Surrogate-model predictions

Within ML-estimated r2SCAN+rVV10, orthorhombic Cu<sub>2</sub>SnTe<sub>3</sub> (010) covered by tetragonal Hf<sub>3</sub>Si<sub>2</sub> (110) is found to have a work of separation of 2.57 J/m².

Pnma Ru2Si(100) on P63/mmc CrSb(10-10) was studied in ML-estimated r2SCAN+rVV10, where its work of separation equals 3.43 J/m².

Within ML-estimated r2SCAN+rVV10, cubic Na<sub>2</sub>S (111) covered by tetragonal SrTiN<sub>2</sub> (001) is found to have a work of separation of 0.7 J/m².

Within ML-estimated r2SCAN+rVV10, P42/nmc Nb4O5(100) on Fm-3m Ni(100) is found to have a work of separation of 3.78 J/m².